Estimated by a model fitted to DFT

crystal	method	remark	work of separation [J m⁻²]
P63/mmc Tc(0001) on C2/m In2Ge2O7(010)	ML-predicted r²SCAN+rVV10	this method failed a lab check: work of separation	1.87
tetragonal Nb5Si3 (100) covered by cubic HfN (100)	ML-predicted r²SCAN+rVV10	-	2.72
C2/m NbAs2(20-1) on P-421m AgYTe2(101)	ML-predicted r²SCAN+rVV10	this method failed a lab check: work of separation	1.1
P63mc MoN(10-10) on Pm-3m ZrRh3(100)	ML-predicted r²SCAN+rVV10	-	4.46
Pm-3m NdHg(110) on Pnma Sr2Si(100)	ML-predicted r²SCAN+rVV10	this method failed a lab check: work of separation	1.05
hexagonal MnTe (10-12) covered by orthorhombic TiGe2 (001)	ML-predicted r²SCAN+rVV10	this method failed a lab check: work of separation	1.16
fcc Co (110) covered by monoclinic TaSb2 (10-1)	ML-predicted r²SCAN+rVV10	-	2.66
cubic KBr (100) covered by tetragonal ZnP2 (001)	ML-predicted r²SCAN+rVV10	-	0.24
antifluorite K2S (111) covered by rhombohedral CrI3 (0001)	ML-predicted r²SCAN+rVV10	-	0.21
P-62m Pd2Ge(11-21) on I4/mcm TiSb2(110)	ML-predicted r²SCAN+rVV10	-	2.22
P-62m Pt2Ge(10-10) on P6222 NbSi2(10-10)	ML-predicted r²SCAN+rVV10	-	3.79
P-31c Ti3O(0001) on Fm-3m Co2MnSi(111)	ML-predicted r²SCAN+rVV10	-	4.87
tetragonal InBi (001) covered by hexagonal NbSi2 (10-10)	ML-predicted r²SCAN+rVV10	-	1.2
Pm-3m Cu3Au(110) on P-421c Pd4S(100)	ML-predicted r²SCAN+rVV10	-	3.32
orthorhombic CoGe2 (110) covered by hexagonal Mg (0001)	ML-predicted r²SCAN+rVV10	-	1.92
tetragonal Cu2HgSiTe4 (110) covered by hexagonal LaGa2 (10-11)	ML-predicted r²SCAN+rVV10	this method failed a lab check: work of separation	1.38
P213 PdGa(110) on I4/mmm TiAl3(001)	ML-predicted r²SCAN+rVV10	-	3.27
cubic Cu3Au (110) covered by α-Po (100)	ML-predicted r²SCAN+rVV10	-	1.52
Fm-3m HoTe(100) on Immm V3B4(110)	ML-predicted r²SCAN+rVV10	-	2.1
monoclinic V2O5 (001) covered by hexagonal NbSi2 (10-10)	ML-predicted r²SCAN+rVV10	this method failed a lab check: work of separation	2.62
orthorhombic SiSe2 (100) covered by monoclinic SrGa4O7 (100)	ML-predicted r²SCAN+rVV10	-	0.31
orthorhombic OsP2 (010) covered by α2-Ti3Al (0001)	ML-predicted r²SCAN+rVV10	this method failed a lab check: work of separation	4.8
cubic ZnSe (111)B covered by tetragonal K2PdCl4 (100)	ML-predicted r²SCAN+rVV10	-	0.47
half-Heusler TaRuSb (100) covered by tetragonal Ba3In2O6 (001)	ML-predicted r²SCAN+rVV10	-	1.39
rhombohedral KPrTe2 (10-14) covered by orthorhombic Li2PdO2 (001)	ML-predicted r²SCAN+rVV10	-	0.54
antifluorite Na2O (110) covered by tetragonal ZnGeAs2 (110)	ML-predicted r²SCAN+rVV10	-	1.35
trigonal Rb2PtC2 (10-10) covered by hexagonal PtSb (10-10)	ML-predicted r²SCAN+rVV10	this method failed a lab check: work of separation	0.54
B27-TiB (101) covered by AlB2-type YSi2 (11-20)	ML-predicted r²SCAN+rVV10	-	3.05
rhombohedral InSe (0001) covered by rock-salt KI (100)	ML-predicted r²SCAN+rVV10	-	0.2
cubic LaNi2 (100) covered by tetragonal TaP (103)	ML-predicted r²SCAN+rVV10	-	3.03
trigonal TiTe2 (0001) covered by hexagonal Zr3Al3C5 (0001)	ML-predicted r²SCAN+rVV10	-	1.44
tetragonal Ti2N (210) covered by CsCl-type NdHg (111)	ML-predicted r²SCAN+rVV10	-	2.52